{"compound": "cubic Ir(111)/cubic PbS(100) interface", "method": "ML-r2SCAN+rVV10", "shortest distance across [Å]": 2.38}
{"compound": "orthorhombic BaCu2S2(001)/cubic C(110) interface", "method": "ML-r2SCAN+rVV10", "shortest distance across [Å]": 1.91}
{"compound": "P63/mmc AuSn(10-10) on F-43m InP(100)", "method": "ML-r2SCAN+rVV10", "shortest distance across [Å]": 2.47}
{"compound": "cubic GaAs(110)/hexagonal Ru(10-10) interface", "method": "ML-r2SCAN+rVV10", "shortest distance across [Å]": 2.36}
{"compound": "I4/mcm Hf2Ge(112) on F-43m SiC(110)", "method": "ML-r2SCAN+rVV10", "shortest distance across [Å]": 2.13}
{"compound": "body-centered cubic Ra(110)/hexagonal YCuO2(11-22) interface", "method": "ML-r2SCAN+rVV10", "shortest distance across [Å]": 2.55}
{"compound": "orthorhombic Pd3Te2(110)/rhombohedral Sb2Te2Se(0001) interface, lattice match 2", "method": "ML-r2SCAN+rVV10", "shortest distance across [Å]": 2.70}
{"compound": "tetragonal NiSi3P4(102)/hexagonal MoSe2(0001) interface", "method": "ML-r2SCAN+rVV10", "shortest distance across [Å]": 3.18}
{"compound": "Cu3Au-type NbIr3(110)/orthorhombic NiGe(101) interface", "method": "ML-r2SCAN+rVV10", "shortest distance across [Å]": 2.40}
{"compound": "Fm-3m BaO(100) on P63/m Ti3Se4(11-20)", "method": "ML-r2SCAN+rVV10", "shortest distance across [Å]": 1.94}
{"compound": "hexagonal TaS2(0001)/t-HfO2(001) interface", "method": "ML-r2SCAN+rVV10", "shortest distance across [Å]": 2.98}
{"compound": "Cmc21 SrBi2Ta2O9(100) on P2/c InTaO4(010)", "method": "ML-r2SCAN+rVV10", "shortest distance across [Å]": 2.15}
{"compound": "tetragonal HfSiS(001)/TiO2(100) [P4_2/mnm] interface", "method": "ML-r2SCAN+rVV10", "shortest distance across [Å]": 2.61}
{"compound": "B1 LiF(100)/cubic KHgF3(110) interface", "method": "ML-r2SCAN+rVV10", "shortest distance across [Å]": 1.96}
{"compound": "Fm-3m Pt(111) on I4/mmm VNi3(001)", "method": "ML-r2SCAN+rVV10", "shortest distance across [Å]": 2.48}
{"compound": "tetragonal WSi2(001)/rutile-type RuO2(100) interface", "method": "ML-r2SCAN+rVV10", "shortest distance across [Å]": 1.60}
{"compound": "Pmmn RuB2(100) on P63/mmc Ti3AlC2(0001)", "method": "ML-r2SCAN+rVV10", "shortest distance across [Å]": 2.23}
{"compound": "orthorhombic BeSiN2(010)/cubic RbBr(110) interface", "method": "ML-r2SCAN+rVV10", "shortest distance across [Å]": 2.43}
{"compound": "fcc Cu(111)/tetragonal MgF2(101) interface, lattice match 2", "method": "ML-r2SCAN+rVV10", "shortest distance across [Å]": 2.23}
{"compound": "Fm-3m CaF2(110) on I4/mcm CuAl2(101)", "method": "ML-r2SCAN+rVV10", "shortest distance across [Å]": 1.79}
{"compound": "F-43m CdTe(111)B on R-3m BaGeF6(11-20)", "method": "ML-r2SCAN+rVV10", "shortest distance across [Å]": 2.46}
{"compound": "ferroelectric orthorhombic HfO2(110)/orthorhombic Cs2P3(001) interface", "method": "ML-r2SCAN+rVV10", "shortest distance across [Å]": 2.78}
{"compound": "Fm-3m Au(111) on R-3m CsICl2(01-12)", "method": "ML-r2SCAN+rVV10", "shortest distance across [Å]": 2.70}
{"compound": "Pmmn Cu3Al(001) on R-3c Ga2O3(0001)", "method": "ML-r2SCAN+rVV10", "shortest distance across [Å]": 1.94}
{"compound": "cubic FeCo(110)/rhombohedral BiI3(0001) interface", "method": "ML-r2SCAN+rVV10", "shortest distance across [Å]": 2.59}
{"compound": "hexagonal WN(0001)/tetragonal Nb5Si3(100) interface", "method": "ML-r2SCAN+rVV10", "shortest distance across [Å]": 2.41}
{"compound": "F-43m HoNiSb(110) on C2/m TiO(20-1)", "method": "ML-r2SCAN+rVV10", "shortest distance across [Å]": 2.15}
{"compound": "cubic ZnTe(110)/cubic TiC(100) interface", "method": "ML-r2SCAN+rVV10", "shortest distance across [Å]": 2.04}
{"compound": "tetragonal FeGa3(101)/B1 MgO(100) interface", "method": "ML-r2SCAN+rVV10", "shortest distance across [Å]": 2.05}
{"compound": "Im-3m Li(100) on Pca21 ZrO2(100)", "method": "ML-r2SCAN+rVV10", "shortest distance across [Å]": 1.83}
{"compound": "orthorhombic Pd2B(101)/cubic ZnTe(110) interface", "method": "ML-r2SCAN+rVV10", "shortest distance across [Å]": 2.27}
{"compound": "cubic CsAu(110)/B1 NaH(100) interface", "method": "ML-r2SCAN+rVV10", "shortest distance across [Å]": 2.93}